Estimated by a model fitted to DFT

With surrogate r2SCAN+rVV10, we obtain for Fd-3m LaRu2(111) on Fm-3m K2Pt(111) (remark: this method failed a lab check: work of separation) a work of separation W_sep of 1.6 J/m^2.

Calculations on a film of Cu3Sn(001) (Pmmn) on Sr2Nb5O9(001) (P4/mmm) with surrogate r2SCAN+rVV10 yield a work of separation W_sep of 1.2 J/m^2.

Calculations on a film of NiAs(10-11) (P63/mmc) on ZrO2(001) (P42/nmc) with surrogate r2SCAN+rVV10 (remark: this method failed a lab check: work of separation) yield a work of separation W_sep of 0.9 J/m^2.

Calculations on I4/mmm Pa(110) on P42/nmc ZrO2(001) with surrogate r2SCAN+rVV10 (remark: this method failed a lab check: work of separation) yield a work of separation W_sep of 2.4 J/m^2.

Calculations on a film of RuGe(100) (P213) on Ca2ZnN2(001) (I4/mmm) with surrogate r2SCAN+rVV10 yield a work of separation W_sep of 1.9 J/m^2.

With surrogate r2SCAN+rVV10, we obtain for a film of TiGa3(001) (I4/mmm) on AlInN2(010) (Pmc21) [wurtzite (10-10)] (remark: this method failed a lab check: work of separation) a work of separation W_sep of 2.6 J/m^2.

With surrogate r2SCAN+rVV10, we obtain for I4/m Nb5Te4(110) on Fm-3m Cu(110) a work of separation W_sep of 1.6 J/m^2.

Calculations on a film of Bi(0001) (R-3m) on Bi4O7(010) (P-1) with surrogate r2SCAN+rVV10 (remark: this method failed a lab check: work of separation) yield a work of separation W_sep of 0.3 J/m^2.

With surrogate r2SCAN+rVV10, we obtain for a film of Co2B(101) (I4/mcm) on TmIn3(111) (Pm-3m) a work of separation W_sep of 2.9 J/m^2.

With surrogate r2SCAN+rVV10, we obtain for Fm-3m TaC(100) on P-43m Cu3TaSe4(110) (remark: this method failed a lab check: work of separation) a work of separation W_sep of 1 J/m^2.

With surrogate r2SCAN+rVV10, we obtain for a film of YPt3(100) (Pm-3m) on PtSn2(111) (Fm-3m) a work of separation W_sep of 2.7 J/m^2.

Calculations on a film of ScSi(010) (Cmcm) on WTe2(001) (Pmn21) with surrogate r2SCAN+rVV10 yield a work of separation W_sep of 1 J/m^2.

Calculations on a film of FeAl3Si2(001) (Pbcn) on V2GaC(0001) (P63/mmc) with surrogate r2SCAN+rVV10 yield a work of separation W_sep of 4.1 J/m^2.

Calculations on a film of TaBO4(100) (I41/amd) on AgBr(110) (Fm-3m) with surrogate r2SCAN+rVV10 yield a work of separation W_sep of 1.1 J/m^2.

With surrogate r2SCAN+rVV10, we obtain for Be(0001) on Ni2B(112) (CuAl2 structure) (remark: this method has passed no lab check, and failed one on pairs that react) a work of separation W_sep of 3.9 J/m^2.

Calculations on a film of Co2FeSi(100) (Fm-3m) on RbCaF3(100) (Pm-3m) with surrogate r2SCAN+rVV10 (remark: this method failed a lab check: work of separation) yield a work of separation W_sep of 0.9 J/m^2.